{"formula": "monolayer MoSe₂ in contact with TiN(110)", "xc": "ML-r2SCAN+rVV10", "ideal work of separation (unrelaxed) [J/m²]": 1.19}
{"formula": "interface of Al₀.₈₇₅Ga₀.₁₂₅As₀.₅₆₂₅P₀.₄₃₇₅ with InₓAl₁₋ₓP (x = 0.375) (substrate: In₀.₇₅Al₀.₂₅As(001))", "xc": "ML-HSE06 + spin-orbit coupling", "remark": "this method failed a lab check", "conduction-band edge of In₀.₃₇₅Al₀.₆₂₅P above that of Al₀.₈₇₅Ga₀.₁₂₅As₀.₅₆₂₅P₀.₄₃₇₅ [eV]": 0.09}
{"formula": "P63mc CdBr2(0001) [4H polytype] on Fddd Sc2S3(001)", "xc": "ML-r2SCAN+rVV10", "remark": "this method failed a lab check", "interfacial work of separation [J/m²]": 0.26}
{"formula": "orthorhombic IrInSn", "sg": "Fmmm", "xc": "ML-r2SCAN", "shear modulus [GPa]": 50}